Surrogate-model predictions

According to estimated r²SCAN+rVV10, NbRh<sub>3</sub> (100) with a LiPd (10-11) overlayer has a work of separation of 3.4 J/m².
At the estimated r²SCAN+rVV10 level, the CaTiO<sub>3</sub> (001) (orthorhombic perovskite type)–Sr (001) interface (remark: this method failed a lab check: a work of adhesion's change between two substrates) shows a work of separation of 1 J/m².
According to estimated r²SCAN+rVV10, BiO<sub>2</sub> (111) with a MgBr<sub>2</sub> (0001) overlayer has a work of separation of 0.3 J/m².
According to estimated r²SCAN+rVV10, BaMg<sub>2</sub>As<sub>2</sub> (0001) with a BaO<sub>2</sub> (001) overlayer has a work of separation of 0.8 J/m².
At the estimated r²SCAN+rVV10 level, R-3m B13C2(0001) on Cmc21 Ge2ON2(100) (remark: this method failed a lab check: work of separation) shows a work of separation of 3.6 J/m².
At the estimated r²SCAN+rVV10 level, P-3m1 TiTe2(0001) on P-3m1 Ag2BaS2(0001) (remark: this method failed a lab check: work of separation) shows a work of separation of 0.5 J/m².
According to estimated r²SCAN+rVV10, SrAl<sub>4</sub>O<sub>7</sub> (100) with a MgF<sub>2</sub> (101) overlayer has a work of separation of 0.8 J/m².
At the estimated r²SCAN+rVV10 level, BaF<sub>2</sub> (111) with a rhombohedral LaAlO<sub>3</sub> (11-20) overlayer shows a work of separation of 1 J/m².
According to estimated r²SCAN+rVV10, Sc<sub>2</sub>C (0001) with a ZrNi<sub>3</sub> (0001) overlayer has a work of separation of 3.4 J/m².
According to estimated r²SCAN+rVV10, SrTiO<sub>3</sub> (100) with a Hf<sub>3</sub>Si<sub>2</sub> (111) overlayer (remark: this method failed a lab check: work of separation) has a work of separation of 2.3 J/m².
At the estimated r²SCAN+rVV10 level, Cu<sub>3</sub>TaTe<sub>4</sub> (100) with a Ba<sub>3</sub>In<sub>2</sub>O<sub>6</sub> (001) overlayer shows a work of separation of 0.7 J/m².
At the estimated r²SCAN+rVV10 level, Pnma ZrPtGe(001) on Pm-3m RuAl(100) shows a work of separation of 4.5 J/m².